Compound  Theory  Closest atomic contact across the interface [Å]
rhombohedral PdCoO2(0001)/rhombohedral Ba2BiSbO6(0001) interface  ML-r2SCAN+rVV10  2.1
tetragonal MgAs4(100)/trigonal ZrS2(0001) interface  ML-r2SCAN+rVV10  2.4
P-4m2 AlInP2(100) [zincblende (110)] on Pmc21 AlInN2(100) [wurtzite (11-20)]  ML-r2SCAN+rVV10  1.8
α-Pt2Si(101)/orthorhombic Pd3Te2(110) interface  ML-r2SCAN+rVV10  2.5
P-3m1 Cs2PtC2(10-10) on Fd-3m Si(110), fit 4  ML-r2SCAN+rVV10  3.6
cubic SrO(100)/rhombohedral RbDyS2(0001) interface  ML-r2SCAN+rVV10  3.1
R-3m NaErS2(0001) on Ibam Ba2ZnSb2(010)  ML-r2SCAN+rVV10  3.0
P4/mbm KAlF4(001) on Fm-3m Mg2Sn(110)  ML-r2SCAN+rVV10  3.3
tetragonal ZrSiS(001)/orthorhombic Ir2Si(100) interface, lattice match 2  ML-r2SCAN+rVV10  2.3
orthorhombic Cr3C2(001)/hexagonal TiSe(10-10) interface, lattice match 2  ML-r2SCAN+rVV10  2.3
bcc Li(111)/fcc Au(111) interface  ML-r2SCAN+rVV10  2.5
fcc Ag(110)/orthorhombic CoGe2(201) interface  ML-r2SCAN+rVV10  2.5
P-3m1 TiSe2(0001) on P63/mmc Cd(0001)  ML-r2SCAN+rVV10  2.9
P-62m NaO(0001) on P63/mmc Ti2AlC(0001)  ML-r2SCAN+rVV10  1.9
hexagonal Re(0001)/tetragonal Ta2Se(001) interface  ML-r2SCAN+rVV10  2.5
rhombohedral PdCoO2(0001)/cubic CoSi(111) interface  ML-r2SCAN+rVV10  2.2